# Neural-network predictions (not first-principles results)

[ML-r2SCAN+rVV10 with HSE06 band edges] Hf3Lu4Se12 [C2/m], iron incorporated on the hafnium sublattice, in the growth limit that most favours this defect (remark: further charges may be stable): energy of defect formation with the Fermi level at the gap centre = 0.97 eV
[ML-r2SCAN with HSE06 band edges] Be2CdSe3 [Fdd2], sodium incorporated on the beryllium sublattice, in the growth limit that most favours this defect (remark: further charges may be stable): energy of defect formation with the Fermi level at the gap centre = 0.31 eV
[ML-r2SCAN+rVV10 with HSE06 band edges] ZrCdF6 [P2/c], Cd on Zr's site, in the growth that favours it most (remark: further charges may be stable): energy of defect formation with the Fermi level at the gap centre = 0.68 eV
[ML-r2SCAN with HSE06 band edges] BeCa3S4 [I-42m], tin incorporated on the calcium sublattice, in the growth limit that most favours this defect (remark: further charges may be stable): energy of defect formation with the Fermi level at the gap centre = 0.58 eV